To the reader: each result here is what a machine-learned model estimates the named functional would give, not a calculation or measurement. Some random noise has been added.

The estimated r2SCAN prediction for the segregation energy (final minus initial energy as the dopant leaves the semiconductor interior for the best interface site) of an interface between Zn and Si(111) containing Na at an interstitial site (remark: an idealized interface) is -2.1 eV.
Question: For Se occupying one Si site located at the Si(111)/CaAl2 (relaxed from COD 1010450) boundary (remark: an idealized interface), what is the dopant segregation energy (best interface site relative to the semiconductor interior, negative if the interface is preferred) in estimated r2SCAN? Answer: -2.14 eV.
Note that the estimated r2SCAN minimum segregation energy (interface minus semiconductor interior, at the most favourable site) for Ga on the Si sublattice at the interface between Zn and Si(001) (remark: an idealized interface) is -1.0 eV.
For Te occupying one Si site at the interface of SiGe(001) with an overlayer of RhSi (FeSi type) (remark: an idealized interface), the best-site segregation energy (interface minus semiconductor interior) expected from estimated r2SCAN is -1.9 eV.
Question: For the H interstitial in the interfacial region of ScAs (rock salt)/Ge(001) (remark: an idealized interface), what is the dopant segregation energy in estimated r2SCAN? Answer: about -1.2 eV.
In this work, the interface segregation energy (lowest-energy interface site minus semiconductor bulk site) for an interface between Al and Si(111) containing a single Co interstitial (remark: an idealized interface) at the estimated r2SCAN level is about -1.6 eV.
The predicted segregation energy per dopant atom for an interface between Sn and Si(001) containing the Ni_i defect (remark: an idealized interface), using estimated r2SCAN, is about -0.62 eV.
The estimated r2SCAN data give the dopant segregation energy (best interface site relative to the semiconductor interior, negative if the interface is preferred) for the Sc interstitial at the interface of Hf3Ge2 (U3Si2 type) on Ge(110) (remark: an idealized interface) as -2.8 eV.
Modelling the W (bcc)/Ge(110) interface with Pd at an interstitial site (remark: an idealized interface) with estimated r2SCAN, one finds that the dopant segregation energy (positive if the dopant prefers the semiconductor interior to every interface site) is -2.36 eV.
If you need the segregation energy (energy change on moving the dopant from inside the semiconductor to its most stable interface site) for a single Li interstitial at an interface site in the Ga (α-gallium)/Si(110) stack (remark: an idealized interface), estimated r2SCAN gives -0.76 eV.
Note on interstitial C placed at the NbSi2-on-Ge(110) interface (remark: an idealized interface): interfacial segregation energy with estimated r2SCAN is -2.9 eV.
For Ge substituting for Si placed at the YS (relaxed from COD 1539528)-on-Si(111) interface (remark: an idealized interface), the estimated r2SCAN segregation energy (energy change on moving the dopant from inside the semiconductor to its most stable interface site) is about -0.22 eV.
When substitutional Al where amorphous Nb2O5 meets Si(001) (remark: an idealized interface; a learned potential made the glass) is treated with estimated r2SCAN, the interface segregation energy (referenced to the dopant inside the semiconductor, negative if the best interface site attracts it) is -1.49 eV.
